Estimates for ideal, clean interfaces

Compound  Theory  Remark  Work of separation W$_{sep}$ [J/m²]
Fm$\bar{3}$m YSb(100) on a Cmce Ba$_{2}$PdF$_{6}$(100) substrate  ML-r2SCAN+rVV10  this method failed a lab check: work of separation  1.56